According to ML-DFT-r2SCAN, AsBe2Hf2P3 (C2, #5) has a size of hydrostatic d of 0.91 pC/N.